Properties predicted by machine learning for possibly hypothetical materials (not first-principles results).

crystal & space group & method & transverse elastic wave velocity v$_t$ [km/s] \\
\hline
Al$_4$Zn$_5$Zr & P4/mmm, #123 & ML-r2SCAN & 2.88 \\
Cu5In2Al & I4/mcm & ML-r2SCAN & 2.22 \\
Ge$_4$HfY$_5$ & P4/mmm, #123 & ML-r2SCAN & 2.73 \\
AsMn$_3$O$_8$ & P6$_3$mc, #186 & ML-r2SCAN+U & 4.23 \\
AuSi$_3$SrY & Fmmm, #69 & ML-r2SCAN & 3.15 \\
Cr$_4$O$_{13}$Si$_4$ & P$\bar{1}$, #2 & ML-r2SCAN & 3.94 \\
CaNi$_2$Sn & P6$_3$/mmc, #194 & ML-r2SCAN & 2.48 \\
Cr$_3$Rh$_2$Ru & P4/mmm, #123 & ML-r2SCAN & 3.23 \\
Ho$_2$SSi$_2$ & R$\bar{3}$m, #166 & ML-r2SCAN & 2.75 \\
zirconium dialuminide (ZrAl$_2$) & Fd$\bar{3}$m, #227 & ML-r2SCAN & 4.73 \\
O$_5$SrTi$_2$ & P$\bar{1}$, #2 & ML-r2SCAN & 3.70 \\
AsN$_2$Te & P$\bar{1}$, #2 & ML-r2SCAN+rVV10 & 1.28 \\
CdO$_{11}$Ti$_5$ & Pnma, #62 & ML-r2SCAN & 3.76 \\
potassium copper fluoride (KCuF$_3$) & Pnma, #62 & ML-r2SCAN & 2.56 \\
Cu$_5$Sr$_6$ & Immm, #71 & ML-r2SCAN & 1.82 \\
CrPd$_4$Rh$_2$Ru$_8$ & I4/m, #87 & ML-r2SCAN & 3.36 \\